crystal	symmetry	method	free-carrier plasma energy without interband screening [eV]
GeSiS	P4/nmm	ML-DFT (r2SCAN)	2.70